At the ML-DD-RSH-CAM level, a Si<sub>B</sub> center in monoclinic B1 Na3 P2 [P2<sub>1</sub>/c] (remark: further charges may be stable) shows a donor level (+/0) above E<sub>v</sub> of 1.32 eV.
At the ML-r²SCAN with HSE06 band edges level, Ti on Al's site in Ba3Al2As4 [C2/c] (remark: further charges may be stable) shows a donor level (+/0) above E<sub>v</sub> of 0.86 eV.
At the ML-r²SCAN with HSE06 band edges level, a C<sub>O</sub> center in orthorhombic strontium zinc oxide SrZn<sub>2</sub>O<sub>3</sub> [Immm] (remark: further charges may be stable) shows a donor level (+/0) above E<sub>v</sub> of 1.53 eV.
According to ML-HSE06, Li on Sr's site in Sr2Sn [Pnma] (remark: further charges may be stable) has a donor level (+/0) above E<sub>v</sub> of 0.01 eV.
At the ML-HSE06 level, As on S's site in YS3 [P-421m] (remark: further charges may be stable) shows a donor level (+/0) above E<sub>v</sub> of 0.69 eV.
According to ML-r²SCAN with HSE06 band edges, a F<sub>O</sub> center in cubic magnesium titanium oxide Mg<sub>6</sub>TiO<sub>8</sub> [Fm-3m] (remark: further charges may be stable) has a donor level (+/0) above E<sub>v</sub> of 4.54 eV.
According to ML-r²SCAN+rVV10 with HSE06 band edges, a Sb<sub>i</sub> center in rhombohedral Al1 B1 Sb2 [R3m] (remark: further charges may be stable) has a donor level (+/0) above E<sub>v</sub> of 0.34 eV.
According to ML-HSE06, O on S's site in SrY2S4 [Pnma] (remark: further charges may be stable) has a donor level (+/0) above E<sub>v</sub> of 0.03 eV.
According to ML-r²SCAN with HSE06 band edges, Mn on Ca's site in Ca5SeS4 [C2/m] (remark: further charges may be stable) has a donor level (+/0) above E<sub>v</sub> of 0.55 eV.
At the ML-HSE06 level, a Sm<sub>Zn</sub> center in trigonal Hg1 S8 Se16 Zn7 Zr8 [P3] (remark: further charges may be stable; 4f levels left out) shows a donor level (+/0) above E<sub>v</sub> of 1.43 eV.
According to ML-r²SCAN with HSE06 band edges, a Ga<sub>Mg</sub> center in cubic magnesium silicide (remark: further charges may be stable) has a donor level (+/0) above E<sub>v</sub> of 0.53 eV.
At the ML-r²SCAN with HSE06 band edges level, Ti replacing I in Cs₂NdIO₆ [Fm-3m] (remark: further charges may be stable; 4f levels left out) shows a donor level (+/0) above E<sub>v</sub> of 1.06 eV.
At the ML-HSE06 level, a V<sub>O</sub> center in monoclinic thorium titanate [C2/c] (remark: further charges may be stable) shows a donor level (+/0) above E<sub>v</sub> of 4.08 eV.
According to ML-r²SCAN with HSE06 band edges, an Y<sub>Cd</sub> center in orthorhombic Cd1 In2 S3 Se1 [Imm2] (remark: further charges may be stable) has a donor level (+/0) above E<sub>v</sub> of 1.65 eV.
At the ML-r²SCAN with HSE06 band edges level, interstitial K in KInSnP2 [R3m] (remark: further charges may be stable) shows a donor level (+/0) above E<sub>v</sub> of 1.18 eV.
At the ML-HSE06 level, a N<sub>O</sub> center in rhombohedral zinc metastannate [R-3] (remark: further charges may be stable) shows a donor level (+/0) above E<sub>v</sub> of 0.99 eV.
At the ML-r²SCAN+rVV10 with HSE06 band edges level, a Sb<sub>Se</sub> center in rhombohedral P2 Se6 Y2 [R-3] (remark: further charges may be stable) shows a donor level (+/0) above E<sub>v</sub> of 0.79 eV.
According to ML-r²SCAN with HSE06 band edges, a N<sub>S</sub> center in monoclinic silver rhodium sulfide AgRhS<sub>2</sub> [P2<sub>1</sub>/m] (remark: further charges may be stable) has a donor level (+/0) above E<sub>v</sub> of 0.20 eV.
At the ML-HSE06 level, an Ag<sub>Cu</sub> center in orthorhombic Cd1 Cu2 S2 Se2 Si1 [Fmm2] (remark: further charges may be stable) shows a donor level (+/0) above E<sub>v</sub> of 0.12 eV.
At the ML-DD-RSH-CAM level, a Zn<sub>Ga</sub> center in tetragonal barium gallium aluminum telluride BaGaAlTe<sub>4</sub> [P4/nbm] (remark: further charges may be stable) shows a donor level (+/0) above E<sub>v</sub> of 0.11 eV.
At the ML-r²SCAN+rVV10 with HSE06 band edges level, a Te<sub>Sb</sub> center in monoclinic rubidium antimonide RbSb<sub>2</sub> [C2/m] (remark: further charges may be stable) shows a donor level (+/0) above E<sub>v</sub> of 0.32 eV.
According to ML-HSE06, a V<sub>Cl</sub> center in monoclinic CH<sub>2</sub>ClHgN<sub>5</sub> [P2<sub>1</sub>/c] (remark: further charges may be stable) has a donor level (+/0) above E<sub>v</sub> of 2.73 eV.
According to ML-DD-RSH-CAM, a V<sub>Cu</sub> center in rhombohedral Br1 Cu1 O2 Sr2 [R-3m] (remark: further charges may be stable) has a donor level (+/0) above E<sub>v</sub> of 1.13 eV.
According to ML-r²SCAN+rVV10 with HSE06 band edges, a S<sub>i</sub> center in tetragonal Mg2 S1 Te1 [I-42d] (remark: further charges may be stable) has a donor level (+/0) above E<sub>v</sub> of 0.56 eV.